Approximate values: calculated results with some random noise added.

Result for a Fe-for-Ga substitution next to an interstitial Li atom in monoclinic Ga₂O₃, approximate PBE0 level, Eb for Fe_Ga⁻¹ + Liᵢ⁺¹ -> (Fe_Ga-Liᵢ)⁰ (positive = bound): 0.57 eV.
According to approximate HSE06, the Eb for EF at the VBM (positive = bound) for a N interstitial next to a N interstitial in GaN equals about 1.00 eV.
The Eb for Be_Ga⁻¹ + F_O⁺¹ -> (Be_Ga-F_O)⁰ (positive = bound) that approximate r2SCAN assigns to a Be-for-Ga substitution next to a F-for-O substitution in β-Ga₂O₃ is about 1.22 eV.
Going by approximate HSE06, the Eb for Be_Ga⁻¹ + F_N⁺² -> (Be_Ga-F_N)⁺¹ (positive = bound) for a Be-for-Ga substitution next to a F-for-N substitution in GaN should be about 1.9 eV.
Going by approximate HSE06, the Eb for La_Zr⁻¹ + Sc_Zr⁻¹ -> (La_Zr-Sc_Zr)⁻² (positive = bound) for La on Zr's site next to Sc on Zr's site in monoclinic ZrO2 (P21/c) should be -0.4 eV.
Going by approximate PBE0, the Eb for C_O⁻² + Mg_Hf⁻² -> (C_O-Mg_Hf)⁻⁴ (positive = bound) for a C-for-O substitution next to a Mg-for-Hf substitution in monoclinic HfZrO₄ (Pc, no. 7, ordered alloy structure) should be -0.78 eV.
For the Eb for Be_B⁻¹ + V_N⁺¹ -> (Be_B-V_N)⁰ (positive = bound) of a Be-for-B substitution next to a N-site vacancy in c-BN (remark: v_N can rearrange into a lower defect), approximate HSE06 yields about 1.5 eV.
Approximate PBE0 | a nitrogen–silicon divacancy in beta-Si₃N₄ (remark: v_Si can rearrange into a lower defect) | Eb for V_N⁺² + V_Si⁰ -> (V_N-V_Si)⁺² (positive = bound) | 3.93 eV
Modelling a La-for-Hf substitution next to a Zr-for-Hf substitution in monoclinic HfO₂ (P2₁/c, no. 14) (remark: the host may rearrange around La_Hf(+2)) with approximate PBE0, one finds that the Eb for La_Hf⁺² + Zr_Hf⁰ -> (La_Hf-Zr_Hf)⁺² (positive = bound) is 0.0 eV.
For a Si-for-Hf substitution next to an Y-for-Hf substitution in monoclinic HfO₂, we find the approximate r2SCAN Eb for Si_Hf⁰ + Y_Hf⁻¹ -> (Si_Hf-Y_Hf)⁻¹ (positive = bound) to be 0.3 eV.
For a Zn-for-In substitution next to a Zr-for-In substitution in c-In₂O₃, the Eb for EF at the CBM (positive = bound) at the approximate HSE06 level of theory is 0.1 eV.
Result for a N-for-O substitution next to a N-for-O substitution in ZnO, approximate HSE06 level, Eb for N_O⁻¹ + N_O⁰ -> (N_O-N_O)⁻¹ (positive = bound): 0.56 eV.
Going by approximate HSE06, the Eb for EF at the VBM (positive = bound) for Be on Ga's site next to Be on Ga's site in zinc-blende GaAs (F-43m) should be -0.52 eV.
Note that the approximate PBE0 Eb for Li_Mg⁻¹ + Na_Mg⁻¹ -> (Li_Mg-Na_Mg)⁻² (positive = bound) for a Li-for-Mg substitution next to a Na-for-Mg substitution in MgO is -0.40 eV.
With the approximate r2SCAN functional, the Eb for Zr_Al⁺¹ + V_Al⁻¹ -> (Zr_Al-V_Al)⁰ (positive = bound) for a Zr-for-Al substitution next to an Al-site vacancy in AlN (remark: v_Al can rearrange into a lower defect) works out to about 1.2 eV.
Approximate r2SCAN Eb for Al_Ga⁰ + Oᵢ⁺¹ -> (Al_Ga-Oᵢ)⁺¹ (positive = bound) for an Al-for-Ga substitution next to an O interstitial in monoclinic InGaZnO₄ (P2/m, no. 10, ordered alloy structure): about 0.16 eV.
For a Si-for-La substitution next to a Sr-for-La substitution in hexagonal La₂O₃ (P-3m1, no. 164), the Eb for EF at midgap (positive = bound) expected from approximate HSE06 is about 0.53 eV.
Result for a Ge-for-Si substitution next to a Si-on-N antisite defect in beta-Si₃N₄ (P6₃/m, no. 176) (remark: Ge_Si–Si_N(+1) can rearrange into a lower defect; the host may rearrange around Ge_Si–Si_N(+1); Ge_Si–Si_N can rearrange into a lower defect), approximate r2SCAN level, Eb for Ge_Si⁰ + Si_N⁺¹ -> (Ge_Si-Si_N)⁺¹ (positive = bound): 0.88 eV.
